compound; space group; case; method; result
Tm(SeO3)Cl; Pnma, orthorhombic; -; ML-r2SCAN; electronic polarizability volume 11 Å³ per formula unit
Tc3Se4Cl; P-1; -; ML-r2SCAN+rVV10; E(VB) − E(VB−1) 0.03 eV
Zn15Cu3SnPt3; P4/mmm, tetragonal; -; ML-r2SCAN; charge-current spin polarization Pj 17 %
Li5Ga3Fe2Se10; P-43m, cubic; T/K = 300; ML-r2SCAN; heat-capacity-weighted anharmonic linewidth-to-frequency ratio in percent 1.3
Pd4NiRh; P4/mmm, tetragonal; -; ML-r2SCAN; CIELAB lightness L* 87
CuGaBrCl3; P1, triclinic; T/K = 300; ML-r2SCAN+rVV10; lattice thermal conductivity 0.8 W m-1 K-1
Ca8AlGa6Fe; R-3m; -; ML-r2SCAN; reflectivity (633 nm) 62 %
Mg2RhPdIn2; P-4m2, tetragonal; -; ML-r2SCAN; reflectivity (650 nm) 66 %
Mg3Ni2Ga9; Immm, orthorhombic; -; ML-r2SCAN; electronic DOS at the Fermi energy 0.28 per eV per atom
Ba4C2O7; P21/c; (001) surface; ML-r2SCAN; isotropic surface stress f (tensile positive) 0.3 N/m
Zn4P6N12Se; I-43m, cubic; -; ML-HSE06; sub-bandgap reflectance 0.11
AgAlSe2S6; C2, monoclinic; -; ML-r2SCAN+SOC; conduction band spin-splitting energy 10 meV
Ni5Ag; P4/mmm; -; ML-r2SCAN; imaginary part of the interband dielectric function at 1 eV 36
MgCo3F8; Pm-3m, cubic; -; ML-r2SCAN+U; largest magnetic moment from the spin density integrated over an atomic sphere 2.7 Bohr magnetons
La2ZrRh4Ge3; P-4m2, tetragonal; -; ML-r2SCAN; ratio of bulk modulus to shear modulus 3.1
KSiSb4; Pnma, orthorhombic; -; ML-r2SCAN+rVV10 shifted to the HSE06 gap; estimated onset–gap separation (E_onset − E_gap) 0.20 eV